Estimates, from a fitted model

# ML-estimated characteristic Debye temperature [K]; ML-estimated thermal conductivity [W/(m K)]
Fe2Sb | 257 7.0
ZnCdSe2O6 | 293 1.39
CInPt₂ (Fm3̄m) | 218 15.4
PtAl₃ | 387 21.5
CaRu2 | 287 17.6
SrAuTe | 187 1.06
Li₁₂Mg₃P₄ | 557 6.7
GdIn₃Si₂Ni₃ | 296 19.6
Al4C | 629 21.5
Lu₃CN | 353 15.3
Re₇Ru₃ | 440 47.3
NbRu₄Al₈ | 483 8.0
Sb7IrS13 | 217 1.36
BaGaSb | 212 1.48
Zr2Sb | 237 10.3
Sr0.35Ca0.65PPd3 (Pnma) | 234 15.1
NGa₂Rh | 371 16.4
PbSe₂O | 158 0.99
LaSr₀.₁₈Ba₀.₈₂NiO₄ | 357 3.09
Gd₀.₂₁Y₀.₇₉Ni₃ | 340 14.8
AgCl0.94F0.06 | 152 0.61
YbSnBr₄ | 130 0.67
Er₃Mn₆As₆P | 282 3.06
Mn4Pr3Pb4 | 199 2.82